Calculated results with some random noise added

CaF2 (Fm-3m), one H atom in an interstitial position directly beside interstitial F by approximate HSE06 → binding energy (positive if they attract) (Fermi level at the conduction band's bottom) -0.19 eV
m-HfO2, first-neighbour pair formed by Lu at a site normally held by Hf and one C atom in place of a host O atom by approximate HSE06 (remark: the host may rearrange around C_O–Lu_Hf(+5); C_O–Lu_Hf(+5) may not be converged; the host may rearrange around C_O(+6); C_O(+6) may not be converged) → defect-pair binding energy for C_O(+6) + Lu_Hf(-1) → C_O–Lu_Hf(+5) 1.72 eV